ML-r²SCAN+rVV10 gives Ni(001) on ZrC(110) (rock salt structure) (remark: this method failed a lab check) a work of separation W_sep of 4.5 J/m2.
ML-DFT (r2SCAN) gives RhMnSc4 [#12] a ħω_p of 2.1 eV.
ML-hybrid DFT (HSE06) predicts that niobium on the titanium site in Ba2TiS4 [#11] (remark: further charges may be stable) has a charge-state transition level (0/-) referenced to the VBM of 3.2 eV.
ML-DFT (r2SCAN) predicts that melt-quenched amorphous Si–Al–Y–O (22.7 at.% Si, 11 at.% Al, 1.8 at.% Y and 64.5 at.% O) (remark: a learned potential made the glass) has an estimated bandgap with tail states of 4.7 eV.
ML-DFT (r2SCAN) predicts that Zr12BeNb3N10 [#63] has a ħω_p of 3.0 eV.
ML-r²SCAN with HSE06's shift gives melt-quenched amorphous In–Sr–Ba–O–N (23.4 at.% In, 19.5 at.% Sr, 5.8 at.% Ba, 33.4 at.% O and 18 at.% N) (remark: a learned potential made the glass; this method failed a lab check) an estimated Tauc gap of 2.2 eV.
ML-HSE06+D3 gives a neutral sulfur-site vacancy in Li5InS4 [#59] (S-rich) an energy of formation of 2.7 eV.
ML-hybrid DFT (HSE06) gives the (001) surface of SnO2 [Pca21] (from the bulk band edges) an ionization potential of 9.2 eV.
ML-r²SCAN with HSE06 band edges gives a phosphorus-site vacancy in HgP2 [#33] (remark: further charges may be stable) a charge-state transition level (0/-) referenced to the VBM of 0.8 eV.
ML-r²SCAN+rVV10 predicts that C8H14Br2N10 [#2] has a ΔEf of -0.1 eV/atom.
ML-DFT (r2SCAN) gives the (001) surface of SrTiN2 [P4/nmm] an ionization potential of 2.6 eV.
ML-DFT (r2SCAN) predicts that Zr6Ni19Ge12B3P3 [#6] has a ħω_p of 2.5 eV.